Estimates from a network trained on simulations for materials that may not exist (not simulated directly).

At the ML-HSE06 level, Ho on Hg's site in Mg2HgSe3 [Cc] (remark: further charges may be stable; 4f levels left out) shows a donor level (0/+) above E_v of 2.2 eV.
According to ML-HSE06, fluorine substituting for sulfur (F(S)) in Ag2CdSnOS3 [Cm] (remark: further charges may be stable) has a donor level (0/+) above E_v of 1.1 eV.
At the ML-r²SCAN with HSE06 band edges level, boron substituting for oxygen (B(O)) in Mg2V2O7 [P2_1/c] (remark: further charges may be stable) shows a donor level (0/+) above E_v of 3.3 eV.
At the ML-HSE06 level, chlorine substituting for oxygen (Cl(O)) in Ba2OTe [P4/nmm] (remark: further charges may be stable) shows a donor level (0/+) above E_v of 2.6 eV.
At the ML-r²SCAN+rVV10 with HSE06 band edges level, Sc on Hg's site in Cu2HgSiTe4 [I-42m] (remark: further charges may be stable) shows a donor level (0/+) above E_v of 0.8 eV.
According to ML-DD-RSH-CAM, S vacancy in SnSSe [P-43m] (remark: further charges may be stable) has a donor level (0/+) above E_v of 1.1 eV.
According to ML-r²SCAN with HSE06 band edges, interstitial Cu in Ba2Cu4SbAsO10 [C2221] (remark: further charges may be stable) has a donor level (0/+) above E_v of 2.2 eV.
According to ML-HSE06, gallium substituting for boron (Ga(B)) in BP [P6_3mc] (remark: further charges may be stable) has a donor level (0/+) above E_v of 0.0 eV.
According to ML-HSE06, fluorine substituting for sulfur (F(S)) in Y3ONS2 [C2/m] (remark: further charges may be stable) has a donor level (0/+) above E_v of 3.2 eV.
At the ML-DD-RSH-CAM level, an antimony-on-gallium antisite (Sb(Ga)) in Ga3Sb2P [C2] (remark: further charges may be stable) shows a donor level (0/+) above E_v of 0.8 eV.
At the ML-DD-RSH-CAM level, yttrium substituting for scandium (Y(Sc)) in Au3ScO6 [P-1] (remark: further charges may be stable) shows a donor level (0/+) above E_v of 0.6 eV.
At the ML-r²SCAN with HSE06 band edges level, a calcium self-interstitial (Ca(i)) in Ca3Zr2Ti4N6O6 [Pnma] (remark: further charges may be stable) shows a donor level (0/+) above E_v of 1.9 eV.
At the ML-r²SCAN with HSE06 band edges level, manganese substituting for zirconium (Mn(Zr)) in ordered Zr0.75Ti0.25O2 [I-42m] (remark: further charges may be stable) shows a donor level (0/+) above E_v of 1.4 eV.
At the ML-r²SCAN with HSE06 band edges level, vanadium substituting for silicon in SrMgSi [Pnma] (remark: further charges may be stable) shows a donor level (0/+) above E_v of 0.1 eV.
According to ML-HSE06, Si on Al's site in Al4CO4 [Cmc21] (remark: further charges may be stable) has a donor level (0/+) above E_v of 4.6 eV.
According to ML-r²SCAN with HSE06 band edges, interstitial H in TiSnO4 [I41md] (remark: further charges may be stable) has a donor level (0/+) above E_v of 3.2 eV.
At the ML-r²SCAN with HSE06 band edges level, Ca on V's site in KCaVO4 [Pnma] (remark: further charges may be stable) shows a donor level (0/+) above E_v of 2.2 eV.
At the ML-HSE06 level, Ca on In's site in Ca3InN3 [P63/m] (remark: further charges may be stable) shows a donor level (0/+) above E_v of 0.4 eV.
At the ML-HSE06 level, indium substituting for tellurium (In(Te)) in Ba2TiTe4 [Pnma] (remark: further charges may be stable) shows a donor level (0/+) above E_v of 1.0 eV.
According to ML-HSE06, a calcium-on-silver antisite (Ca(Ag)) in AgCa3InS5 [P1] (remark: further charges may be stable) has a donor level (0/+) above E_v of 2.3 eV.
According to ML-HSE06, an interstitial copper atom (Cu(i)) in BaSrMgTeO6 [P4/nmm] (remark: further charges may be stable) has a donor level (0/+) above E_v of 3.8 eV.
At the ML-r²SCAN with HSE06 band edges level, chromium substituting for oxygen (Cr(O)) in ZnV2O6 [C2/m] (remark: further charges may be stable) shows a donor level (0/+) above E_v of 3.0 eV.
According to ML-r²SCAN+rVV10 with HSE06 band edges, gallium substituting for germanium (Ga(Ge)) in GeSe2 [Fdd2] (remark: further charges may be stable) has a donor level (0/+) above E_v of 0.4 eV.
At the ML-HSE06 level, chlorine substituting for oxygen (Cl(O)) in ordered Ga1.5Al0.5O3 [R-3] (remark: further charges may be stable) shows a donor level (0/+) above E_v of 5.2 eV.
At the ML-r²SCAN with HSE06 band edges level, europium substituting for indium (Eu(In)) in InPO4 [Cmcm] (remark: further charges may be stable) shows a donor level (0/+) above E_v of 0.8 eV.
According to ML-HSE06, Ge vacancy in SrCa2Ge3O9 [P-43n] (remark: further charges may be stable) has a donor level (0/+) above E_v of 1.7 eV.
According to ML-HSE06, an oxygen self-interstitial (O(i)) in ordered Ti0.875Zr0.125O2 [P1] (remark: further charges may be stable) has a donor level (0/+) above E_v of 1.3 eV.
At the ML-r²SCAN with HSE06 band edges level, an oxygen self-interstitial (O(i)) in Mg2SiO4 [P2_1/c] (remark: further charges may be stable) shows a donor level (0/+) above E_v of 1.0 eV.
According to ML-PBE0, aluminum substituting for indium (Al(In)) in In2O3 [Ia-3] (remark: further charges may be stable) has a donor level (0/+) above E_v of 0.8 eV.
According to ML-HSE06, a phosphorus-on-indium antisite (P(In)) in InB3P4 [P-43m] (remark: further charges may be stable) has a donor level (0/+) above E_v of 1.2 eV.
At the ML-HSE06 level, a zirconium monovacancy (V(Zr)) in ordered Zr0.5Hf0.5O2 [P2/c] (remark: further charges may be stable) shows a donor level (0/+) above E_v of 1.2 eV.
At the ML-DD-RSH-CAM level, interstitial O in Bi2O3 [Ia-3] (remark: further charges may be stable) shows a donor level (0/+) above E_v of 1.0 eV.